Surrogate-model predictions

Q: What does surrogate HSE06 give for the C_O-Li_Zr pair in monoclinic ZrO2?
A: The binding energy (positive if they attract) (C_O(+2) + Li_Zr(-3) → C_O–Li_Zr(-1)) is 2.59 eV.

Q: What does ML-estimated HSE06 give for a complex of an Al atom occupying a W site and Ni in place of one W atom in bulk 2H-WSe2?
A: The binding energy when E_F lies at the conduction band's bottom is -1.08 eV.

Task: estimate the ML-HSE06 result for the nearest-neighbour pair of C on the Hf sublattice and interstitial Cu in HfO2 (space group Pca21).
Answer: energy gain upon C_Hf(+1) + Cu_i(+2) → C_Hf–Cu_i(+3) 1.48 eV

Q: What does surrogate HSE06 give for the 1NN complex of the Te-on-N substitution with the H interstitial in wurtzite AlN?
A: The charge-conserving binding energy for Te_N(+1) + H_i(-1) → Te_N–H_i(0) is 1.07 eV.

Task: estimate the ML-HSE06 result for a Be atom at an interstitial site beside an Al_Ga substitution in β-Ga2O3.
Answer: binding energy of the complex formed via Al_Ga(0) + Be_i(0) → Al_Ga–Be_i(0) 0.02 eV

Task: estimate the estimated HSE06 result for a Cl_C substitution next to O at a C site in 3C-SiC (space group F-43m).
Answer: energy released by the reaction Cl_C(+1) + O_C(+2) → Cl_C–O_C(+3) 0.15 eV

Q: What does ML-predicted HSE06 give for a nearest-neighbor pair of Zr in place of one Zn atom and a Nb_Zn substitution in zinc-blende ZnTe?
A: The E_B (neutral) is 0.29 eV.

Task: estimate the ML-HSE06 result for As substituting for Mg paired with Cd on the Mg site in rock-salt MgO.
Answer: binding energy of the neutral pair 0.29 eV

Task: estimate the ML-HSE06 result for the 1NN complex of the In-on-Si substitution with the Cu-on-Hf substitution in HfSiO4 (space group I41/amd).
Answer: complex binding energy, Cu_Hf(-1) + In_Si(-1) → Cu_Hf–In_Si(-2) 0.49 eV

Q: What does ML-estimated HSE06 give for Li in place of one Y atom next to S at an O site in bixbyite Y2O3?
A: The reaction energy gain for Li_Y(-2) + S_O(+2) → Li_Y–S_O(0) is 2.78 eV.

Q: What does estimated HSE06 give for Be replacing a B atom next to Zn in place of one B atom in h-BN (space group P63/mmc)?
A: The binding energy in the neutral charge state is 1.1 eV.

Q: What does ML-HSE06 give for substitutional Mg on the Si sublattice paired with a Na interstitial in alpha-quartz SiO2 (space group P3221)?
A: The binding energy at E_F = the valence band's top is 0.1 eV.